In2V2Nb4Ba2Se19 in C2/m, no. 12 was studied in ML-r²SCAN+rVV10, where its interband imaginary permittivity ε″ at 0.75 eV equals 7.1.

Within ML-DFT (r2SCAN), Al3Ni2Er in P6/mmm, no. 191 is found to have an interband imaginary permittivity ε″ at 0.75 eV of 46.4.

Ir2Ag6Cu4Sc9Zr3 in P3m1, no. 156 was studied in ML-DFT (r2SCAN), where its interband imaginary permittivity ε″ at 0.75 eV equals 56.

AlSc2As in Amm2, no. 38 was studied in ML-DFT (r2SCAN), where its interband imaginary permittivity ε″ at 0.75 eV equals 18.4.

CoYLi5As3 in P-6m2, no. 187 was studied in ML-DFT (r2SCAN), where its interband imaginary permittivity ε″ at 0.75 eV equals 4.09.

Within ML-DFT (r2SCAN), Co2Fe15Ga2Al3Sr9 in Cmcm, no. 63 is found to have an interband imaginary permittivity ε″ at 0.75 eV of 34.6.

Within ML-DFT (r2SCAN), Pd8Zn3La4Ca3 in Cmce, no. 64 is found to have an interband imaginary permittivity ε″ at 0.75 eV of 52.

Bi4Sr3O8 in C2/m, no. 12 was studied in ML-r²SCAN+rVV10, where its interband imaginary permittivity ε″ at 0.75 eV equals 2.75.